Mo3Ge in Pm-3n | ML-r2SCAN, quasi-harmonic to first order | mean linear thermal expansion at 300 K by r2SCAN 6 10⁻⁶/K